Surrogate-model predictions

| Formula | Theory | Remark | Work of separation [J m⁻²] |
|---|---|---|---|
| Nb5Te4(110)/LaAsTe(001) interface | surrogate r2SCAN+rVV10 | this method failed a lab check: work of separation | 0.6 |
| P4/mmm FePd(101) on R-3m RbYS2(10-14) | surrogate r2SCAN+rVV10 | this method failed a lab check: work of separation | 1 |
| ThRh3(100)/Co2B(101) interface | surrogate r2SCAN+rVV10 | - | 4.9 |
| I4/mcm CoSn2(100) on Fm-3m NaCl(110) | surrogate r2SCAN+rVV10 | this method failed a lab check: work of separation | 0.3 |
| MgAu(100)/Si(110) interface | surrogate r2SCAN+rVV10 | this method failed a lab check: work of separation | 2.2 |
| Ni2Ge(100)/TaO2(110) interface | surrogate r2SCAN+rVV10 | - | 1.6 |
| IrSi(010)/Cu2ZnSiS4(010) interface | surrogate r2SCAN+rVV10 | this method failed a lab check: work of separation | 1.2 |
| TaN(11-20) [P-62m]/AgCl(110) interface | surrogate r2SCAN+rVV10 | this method failed a lab check: work of separation | 0.7 |
| V(110)/CdF2(111) (fluorite structure) interface | surrogate r2SCAN+rVV10 | this method failed a lab check: a work of adhesion's change between two substrates | 2.3 |
| SnWO4(010)/MgI2(0001) interface | surrogate r2SCAN+rVV10 | - | 0.2 |
| Pt3Te4(0001)/LaOCl(001) interface | surrogate r2SCAN+rVV10 | this method failed a lab check: work of separation | 0.2 |
| NiSi(111)/MgF2(100) interface | surrogate r2SCAN+rVV10 | this method failed a lab check: work of separation | 0.5 |
| CoGa3(001)/PrHg(100) interface | surrogate r2SCAN+rVV10 | - | 3 |
| Cr(111)/PbSe(111) interface | surrogate r2SCAN+rVV10 | this method failed a lab check: work of separation | 1.7 |
| Pt2Ge3(201)/SiO2(001) [I-42d] interface | surrogate r2SCAN+rVV10 | this method failed a lab check: work of separation | 1.5 |
| Pm-3n Nb3Au(110) on I-42d CuGaS2(110) | surrogate r2SCAN+rVV10 | this method failed a lab check: work of separation | 2.9 |